Learned estimates of DFT results for possibly hypothetical materials (not first-principles results)

* Ru3Cu16Fe21Li2 in No. 229: ML-r2SCAN, quasi-harmonic to first order r²SCAN orientation-averaged coefficient of linear thermal expansion at 300 K 12.5 10⁻⁶/K
* AgNp4LiK6S12 in No. 1: ML-r2SCAN+rVV10, quasi-harmonic to first order r²SCAN orientation-averaged coefficient of linear thermal expansion at 300 K 18.8 10⁻⁶/K
* Na3Ni2O6 in C2/m: ML-r2SCAN average linear thermal expansivity at T = 300 K 14.5 10⁻⁶/K
* SrLaCuO5B in No. 100: ML-r2SCAN, quasi-harmonic to first order r²SCAN orientation-averaged coefficient of linear thermal expansion at 300 K 11.7 10⁻⁶/K
* Y2O6Se in No. 142: ML-r2SCAN, quasi-harmonic to first order r²SCAN orientation-averaged coefficient of linear thermal expansion at 300 K 10.0 10⁻⁶/K
* Ru3B in P6322: ML-r2SCAN average linear thermal expansivity at T = 300 K 7.0 10⁻⁶/K
* BSb (boron antimonide) in No. 216: ML-r2SCAN average linear thermal expansivity at T = 300 K 4.8 10⁻⁶/K
* PbONH in C2/m: ML-r2SCAN+rVV10, quasi-harmonic to first order r²SCAN orientation-averaged coefficient of linear thermal expansion at 300 K 16.3 10⁻⁶/K
* CuAs2O4 (copper(II) metaarsenite) in No. 135: ML-r2SCAN average linear thermal expansivity at T = 300 K 18.4 10⁻⁶/K
* WV2B6 in No. 191: ML-r2SCAN, quasi-harmonic to first order r²SCAN orientation-averaged coefficient of linear thermal expansion at 300 K 6.4 10⁻⁶/K
* Sc5As3 in No. 62: ML-r2SCAN, quasi-harmonic to first order r²SCAN orientation-averaged coefficient of linear thermal expansion at 300 K 11.8 10⁻⁶/K
* RhLaSbO6 in No. 149: ML-r2SCAN, quasi-harmonic to first order r²SCAN orientation-averaged coefficient of linear thermal expansion at 300 K 4.9 10⁻⁶/K